Surrogate-model predictions

compound, space group, case, functional, migration barrier [eV]
InP, -, "Ni hopping between interstitial positions, +2 charge state", ML-estimated HSE06, 1.03
SiC, F-43m, "Ti hopping between interstitial positions, 3C, neutral", estimated r2SCAN, 2.27
MgO, -, "Vac_Mg-mediated Fe_Mg diffusion, -3 charge state", estimated r2SCAN, 1.64